Task: estimate the ML-HSE06 hybrid DFT result for glassy GeAlSrON (29.3 at.% Ge, 6.4 at.% Al, 1.9 at.% Sr, 47.5 at.% O and 15 at.% N) (remark: a learned potential made the glass).
Answer: predicted bandgap energy with band tails included 3.74 eV

Q: What does an ML model of the study of a defect (r2SCAN+rVV10, against HSE06's band edges, with one trapped carrier's self-interaction removed) give for Sb on Te's site in BeTe in F-43m (remark: further charges may be stable)?
A: The E_f(defect) at EF = (EV + EC)/2 for the most favorable chemical potentials is 0.40 eV.

Task: estimate the ML-r2SCAN+U, with HSE06's ε∞ result for K4CoO4 in P42/nmc.
Answer: static εr 8.2

Task: estimate the ML-r2SCAN+rVV10 result for glassy Se-Te-Ga (43 at.% Te and 10 at.% Ga, balance Se) (remark: a learned potential made the glass).
Answer: formation energy per atom -0.06 eV per atom

Task: estimate the ML-r2SCAN with HSE06 band edges result for a niobium digermanide contact to aluminum nitride (0001) (remark: this method failed a lab check).
Answer: Schottky barrier to the conduction band 2.59 eV

Task: estimate the ML-HSE06 hybrid DFT result for Na32Ag8Cl35F5 in I4/m.
Answer: optical dielectric constant 2.60

Task: estimate the ML-r2SCAN+rVV10 result for Cs2NaAs7 in P21/c.
Answer: hole effective mass 2.32 m_0

Task: estimate the ML-r2SCAN meta-GGA result for Co2BP4Ir in Pmmm.
Answer: predicted bandgap 0.00 eV

Task: estimate the ML-r2SCAN meta-GGA result for Li3Cu4F12 in Im-3.
Answer: ΔHf -2.23 eV per atom

Q: What does ML-r2SCAN with HSE06's shift give for amorphous P50Y22Al19Ba9 oxide (remark: a learned potential made the glass; this method failed a lab check)?
A: The predicted Tauc-plot optical bandgap is 6.94 eV.

Task: estimate the ML-r2SCAN meta-GGA result for Ba dissolved in Ag at 450 K.
Answer: Gibbs energy of GB segregation -1.43 eV

Q: What does an ML model of the study of adsorption in HSE06 (starting from r2SCAN's structures) give for a Hg2Ge2NP3(201) slab in C2?
A: The oxygen adsorption energy calculated with the HSE06 hybrid functional is 0.54 eV.

Task: estimate the ML-r2SCAN meta-GGA result for the a-Al2O3/crystalline Ir3TiC4 interface, interfacial oxygen 7 nm⁻² (remark: a learned potential made the glass).
Answer: W_sep (unrelaxed) 2.00 J/m²

Q: What does ML-r2SCAN+rVV10 give for P63/mmc Zr(0001) on Pnma SnSe(100) (remark: this method failed a lab check)?
A: The ideal work of separation is 2.39 J/m².

Q: What does an ML model of a dielectric-dependent hybrid + SOC give for the β-AlInxGa1−xO3 (x = 0.25)–β-AlGaO3 heterointerface, pseudomorphic on β-AlIn0.5Ga0.5O3(001) (remark: this method failed a lab check)?
A: The valence band offset (β-AlIn0.25Ga0.75O3 relative to β-AlGaO3) is -0.04 eV.

Q: What does ML-HSE06 hybrid DFT give for amorphous Si61Ta26Tm13 oxynitride with 25% N (remark: a learned potential made the glass)?
A: The predicted bandgap energy with band tails included is 3.71 eV.

Q: What does ML-r2SCAN+rVV10 give for Sc8CdBi5 in I-4?
A: The ΔHf is -0.66 eV per atom.

Q: What does ML-r2SCAN+rVV10 with HSE06 band edges give for a nickel monoaluminide (110) coating on yttrium oxyfluoride (0001)?
A: The Schottky barrier to the conduction band is 2.77 eV.

Task: estimate the ML-HSE06 hybrid DFT result for P on the Ga site in ordered Ga0.75In0.25P in P-43m (remark: further charges may be stable).
Answer: (+1/0) donor level above the valence band 1.22 eV

Q: What does ML-r2SCAN meta-GGA give for a Be2Sn2Sb3N(001) slab in C2 (from the bulk band edges)?
A: The ionization potential (IP) is 4.39 eV.

Task: estimate the ML-r2SCAN meta-GGA result for ZrGa5Ni6 in Cmmm.
Answer: plasma frequency 4.67 eV

Task: estimate the ML-r2SCAN meta-GGA result for Ba2HClO6 in Cm.
Answer: hole effective mass 5.0 m_0

Q: What does ML-r2SCAN+rVV10 with HSE06 band edges give for 413 MAX phase AlTi4N3 (0001)/cubic zirconia (111) (remark: this method failed a lab check)?
A: The Schottky barrier to the conduction band is 0.76 eV.

Task: estimate the ML-r2SCAN+rVV10 result for amorphous Nb94Ni6 oxynitride with 12% N (remark: a learned potential made the glass).
Answer: material density 4.52 g cm⁻³

Q: What does ML-r2SCAN+rVV10 give for MgTiPt2Sb2 in I-42d?
A: The bulk modulus B0 is 132 GPa.

Q: What does ML-r2SCAN+rVV10 give for double-layer CoTeO3 (remark: this method failed a lab check)?
A: The W_sep is 0.465 J/m².

Task: estimate the ML-r2SCAN+rVV10 result for double-layer CuSe2Cl (remark: this method failed a lab check).
Answer: W_sep 0.284 J/m²

Task: estimate the ML-r2SCAN meta-GGA result for Hf4Ni3TeIr2Pb8 in Amm2.
Answer: plasma frequency 2.70 eV

Task: estimate the ML-r2SCAN with HSE06 band edges result for the In vacancy in AlIn9Ga7P17 in P1 (growth conditions giving the lowest defect formation energy) (remark: further charges may be stable).
Answer: E_form (EF at midgap) 2.96 eV

Q: What does ML-r2SCAN meta-GGA give for Ca2Cd in Pnma?
A: The shear modulus G is 11.4 GPa.

Q: What does ML-DFT (PBEsol) give for TiH in Fm-3m?
A: The electron-phonon resistivity at 300 K is 21.7 uOhm cm.

Q: What does ML-r2SCAN+rVV10 give for glassy tantalum boron oxide (B/(Ta+B) = 0.26) (remark: a learned potential made the glass)?
A: The formation energy per atom is -2.90 eV per atom.